Approximate values: calculated results with some random noise added.

For Bi_As or Bi_P at the In0.5Ga0.5P/GaAs(001) interface (1.56 x 10^14 cm^-2), the energy change on moving the impurity from the main interface site to the As site in the 7th atomic layer of GaAs at the approximate r²SCAN level of theory is 0.0 eV.
According to approximate r²SCAN, the E(Si site, interior of Si) − E(main interface site) for substitutional Sb on the Si site at the GaP/Si(001) interface (1.69 x 10^14 cm^-2) equals about -0.04 eV.
The approximate r²SCAN number for the dopant energy on the Al sublattice deep inside Al0.5Ga0.5As, relative to the primary interface site of Sc_Al or Sc_Ga at the Al0.5Ga0.5As/GaAs(001) interface (1.56 x 10^14 cm^-2) is 0.04 eV.
With approximate HSE06, the substitutional impurity energy on the phosphorus site in the second atomic plane of InP, referenced to the principal interface site for Se in place of As or P at the interface of In0.5Ga0.5As on InP(001) (1.43×10¹⁴ per cm²) is about -0.03 eV.
With the approximate r²SCAN functional, the dopant energy on the Ge sublattice deep inside Si0.5Ge0.5, relative to the primary interface site for the Si0.5Ge0.5/Si(111) heterojunction with Zn on an interfacial Ge or Si site (1.95 x 10^14 cm^-2) (remark: the alloy is an ordered stand-in) works out to about 0.02 eV.
Checked the approximate r²SCAN ΔE (interface interstitial minus main interface site) for interstitial Br at the Si0.75Ge0.25/Si(110) interface (1.19 x 10^14 cm^-2) (remark: another sort of site lies lower; the alloy is an ordered stand-in) and got about -0.01 eV.
For a system consisting of an interstitial fluorine atom at the interface of Al0.5Ga0.5As grown on (001)-oriented GaAs (1.56 x 10^14 cm^-2), the approximate r²SCAN energy difference, bulk interstitial in GaAs minus principal interface site is about 0.85 eV.
Approximate HSE06 puts the E(Ge site, interior of Ge) − E(main interface site) for tellurium replacing germanium or silicon at the interface between the Ge layer and the Si0.25Ge0.75(001) substrate (1.59 x 10^14 cm^-2) (remark: the alloy is an ordered stand-in) at about -0.01 eV.
Density functional theory with approximate r²SCAN puts the ΔE (interface interstitial minus main interface site) for interstitial Br at the GaAs/Ge(110) interface (1.46 x 10^14 cm^-2) (remark: another sort of site lies lower) at 0.0 eV.
[approximate r²SCAN] The total energy with the impurity replacing As in the first atomic layer of GaAs minus that with it at the main interface site for Bi in place of As at the interface of AlAs on GaAs(001) (1.56×10¹⁴ per cm²) is about 0.22 eV.
The approximate HSE06 number for the dopant energy on the Al sublattice deep inside In0.5Al0.5P, relative to the primary interface site of Fe in place of Al, Ga or In at the interface of In0.5Al0.5P on In0.5Ga0.5P(001) (1.55×10¹⁴ per cm²) is 0.01 eV.
Property: ΔE (interface interstitial minus main interface site); system: Cl as an interstitial at the interface of Al0.5Ga0.5As on GaAs(001) (1.56×10¹⁴ per cm²); approximate HSE06 value: -0.05 eV.
Modelling Zn in place of Al or Ga at the interface of AlAs on GaAs(001) (1.56×10¹⁴ per cm²) with approximate r²SCAN, one finds that the energy to move the impurity from the main interface site to the Ga site in the fourth atomic layer of GaAs is 0.0 eV.
This section concerns O in place of P at the interface of In0.5Al0.5P on In0.5Ga0.5P(001) (1.55×10¹⁴ per cm²), whose substitutional impurity energy on the phosphorus site in the second atomic plane of In0.5Al0.5P, referenced to the principal interface site in approximate r²SCAN is about 0.00 eV.
Based on approximate r²SCAN, the E(Ge site, interior of Ge) − E(main interface site) for substitutional Sb on the Ge site at the GaAs/Ge(001) interface (1.55 x 10^14 cm^-2) is estimated at 0.10 eV.
Method: approximate r²SCAN; property: energy of the substitutional solute in the first atomic layer on the Si side, relative to the primary interface site; structure: the Si0.75Ge0.25/Si(001) heterojunction with Zn on an interfacial Ge or Si site (1.69 x 10^14 cm^-2) (remark: the alloy is an ordered stand-in); value: about 0.26 eV.
In this work, the dopant energy on the P sublattice deep inside InP, relative to the primary interface site for Sb_As or Sb_P at the In0.5Ga0.5As/InP(001) interface (1.43 x 10^14 cm^-2) at the approximate HSE06 level is about 0.1 eV.
Here the substitutional impurity energy on the silicon site in the second atomic plane of Si0.75Ge0.25, referenced to the principal interface site for the Si0.75Ge0.25/Si(110) heterojunction with B on an interfacial Ge or Si site (1.19 x 10^14 cm^-2) (remark: the alloy is an ordered stand-in) is given by approximate r²SCAN as 0.0 eV.
